Q: What does ML-DFT (r2SCAN) give for Ag21Ga3Ca5Sr19 in Immm, No. 71?
A: The plasma frequency along the direction where it is lowest is 2.24 eV.

Q: What does ML-DFT (r2SCAN) give for Fe3CuSi8 in Cm, No. 8?
A: The plasma frequency along the direction where it is lowest is 1.22 eV.

Task: estimate the ML-r2SCAN+rVV10 result for Pd3TiSr3Se4S in P4/nmm, No. 129.
Answer: plasma frequency along the direction where it is lowest 0.06 eV

Task: estimate the ML-DFT (r2SCAN) result for ZnCuLaP in R3m, No. 160.
Answer: plasma frequency along the direction where it is lowest 2.85 eV

Q: What does ML-DFT (r2SCAN) give for RhCoFe6Ga8 in R3m, No. 160?
A: The plasma frequency along the direction where it is lowest is 2.32 eV.

Task: estimate the ML-DFT (r2SCAN) result for Ba3Ca3Si2Bi in P4/mbm.
Answer: plasma frequency along the direction where it is lowest 0.53 eV

Q: What does ML-DFT (r2SCAN) give for Nb12PdSn3 in Pmmm?
A: The plasma frequency along the direction where it is lowest is 2.17 eV.

Task: estimate the ML-DFT (r2SCAN) result for Co4Fe5 in P-31m, No. 162.
Answer: plasma frequency along the direction where it is lowest 6.41 eV

Q: What does ML-DFT (r2SCAN) give for AlCo4Ag in Pmmm?
A: The plasma frequency along the direction where it is lowest is 4.81 eV.

Task: estimate the ML-DFT (r2SCAN) result for Pd3SbS5 in P212121, No. 19.
Answer: plasma frequency along the direction where it is lowest 0.94 eV

Task: estimate the ML-DFT (r2SCAN) result for AuZn2Ti5ScY3 in P1, No. 1.
Answer: plasma frequency along the direction where it is lowest 1.08 eV

Task: estimate the ML-DFT (r2SCAN) result for Co4LaBa3 in Cmc21, No. 36.
Answer: plasma frequency along the direction where it is lowest 0.82 eV

Task: estimate the ML-DFT (r2SCAN) result for Ta3Sc6TeS2 in C2/m, No. 12.
Answer: plasma frequency along the direction where it is lowest 1.73 eV

Task: estimate the ML-DFT (r2SCAN) result for Ba4Ge5Si2 in P2/m, No. 10.
Answer: plasma frequency along the direction where it is lowest 2.19 eV

Task: estimate the ML-DFT (r2SCAN) result for In2Sr3Si2 in Immm, No. 71.
Answer: plasma frequency along the direction where it is lowest 0.85 eV

Q: What does ML-DFT (r2SCAN) give for Sc3Ru8Al in R3m?
A: The plasma frequency along the direction where it is lowest is 3.08 eV.